compound; space group; system; theory; remark; result
Sr3S4(1 2 0); P4/m, No. 83; -; ML-DFT (r2SCAN); -; surface energy γ 0.5 J m-2
Zr2W3N6; P31c, No. 159; neutral vacant N site, N-rich limit; ML-DFT (r2SCAN); -; defect formation energy 2.2 eV
BL ThTe3; -; -; ML-r2SCAN+rVV10; this method failed a lab check; ideal work of separation 0.29 J m-2
Rb2CdCl3F; Immm; (112) surface; ML-r2SCAN+rVV10; -; IP 6.7 eV